These calculated values have been blurred a little, so none is exact.

Based on approximate hybrid DFT (HSE06), the binding energy E_b ((C_O-F_O)^{7+} from C_O^{6+} + F_O^{1+}, energy cost of separating the pair) for the complex formed by a C substitutional on O and a F substitutional on O in baddeleyite-type hafnium(IV) oxide (remark: C_O–F_O(+7) has rearranged away from the named sites; C_O–F_O(+7) may not be converged; the host may rearrange around C_O(+6); C_O(+6) may not be converged) is estimated at about -1.31 eV.
Using approximate PBE0, we find that the binding energy E_b ((H_i-H_i)^{0} from H_i^{1-} + H_i^{1+}, energy cost of separating the pair) for the complex formed by a H interstitial and a H interstitial in ordered Hf0.5Zr0.5O2 (Pc, #7, ordered alloy phase) is 0.33 eV.
With approximate hybrid DFT (HSE06), the binding energy E_b (E_F = E_v + E_g/2, energy cost of separating the pair) for the complex formed by an Y substitutional on Zr and a F interstitial in baddeleyite (zirconium(IV) oxide) (remark: Y_Zr–F_i can rearrange into a lower defect; F_i can rearrange into a lower defect) is 0.57 eV.
In the case of the complex formed by an Al substitutional on Ti and a La substitutional on Sr in tetragonal strontium titanium trioxide (I4/mcm, #140) (remark: sensitive to the host's soft mode; the perfect host can distort, which the reference lacks), the binding energy E_b (Fermi level at the host's own trapped hole's level, energy cost of separating the pair) from approximate hybrid DFT (HSE06) is about 0.05 eV.
The entry for the complex formed by a Hf substitutional on Al and a Zr substitutional on Al in α-aluminum(III) oxide (R-3c, #167) records the approximate PBE0 binding energy E_b ((Hf_Al-Zr_Al)^{1-} from Hf_Al^{0} + Zr_Al^{1-}, energy cost of separating the pair) as about 1.90 eV.
Note that the approximate hybrid DFT (HSE06) binding energy E_b ((S_O-H_i)^{2+} from S_O^{1+} + H_i^{1+}, energy cost of separating the pair) for the complex formed by a S substitutional on O and a H interstitial in low quartz (silicon(IV) oxide) (remark: the host may rearrange around S_O–H_i(+2)) is about -1.02 eV.
Modelling the complex formed by an Al substitutional on Ti and a F substitutional on O in tetragonal strontium titanium trioxide (remark: sensitive to the host's soft mode; the perfect host can distort, which the reference lacks) with approximate hybrid DFT (HSE06), one finds that the binding energy E_b (E_F = E_v + E_g/2, energy cost of separating the pair) is about 0.2 eV.
Based on approximate DFT (r2SCAN), the binding energy E_b ((Bi_Si-Pt_Si)^{1+} from Bi_Si^{1+} + Pt_Si^{0}, energy cost of separating the pair) for the complex formed by substitutional Bi and substitutional Pt in diamond cubic elemental silicon (Fd-3m, #227) is estimated at about 0.18 eV.
Result for the complex formed by a Ca substitutional on Hf and a Ti substitutional on Hf in monoclinic hafnium(IV) oxide (P2_1/c, #14), approximate hybrid DFT (HSE06) level, binding energy E_b (n-type limit, E_F = E_c, energy cost of separating the pair): -0.69 eV.
Estimated binding energy E_b (E_F = E_v + E_g/2, energy cost of separating the pair) for the complex formed by a Se substitutional on As and an As vacancy defect in ZB gallium monoarsenide (remark: the host may rearrange around Se_As–v_As(0); Se_As–v_As can rearrange into a lower defect; v_As can rearrange into a lower defect) (approximate hybrid DFT (HSE06)): about 0.00 eV.
The approximate hybrid DFT (HSE06) prediction for the binding energy E_b ((B_Al-S_N)^{1+} from B_Al^{0} + S_N^{1+}, energy cost of separating the pair) of the complex formed by a B substitutional on Al and a S substitutional on N in wurtzite aluminium nitride is 1.30 eV.
With approximate hybrid DFT (HSE06), the binding energy E_b (n-type limit, E_F = E_c, energy cost of separating the pair) for the complex formed by a N substitutional on O and a Zn self-interstitial in wurtzite zinc monoxide is 1.60 eV.
